Calculated results with some random noise added

formula  case  method  binding energy (energy released on pairing) for F_O⁰ + Zr_Hf¹⁻ ⇌ (F_O-Zr_Hf)¹⁻ [eV]
baddeleyite-type hafnium dioxide  F-for-O substitution paired with a Zr-for-Hf substitution  approximate HSE06 hybrid DFT  -0.5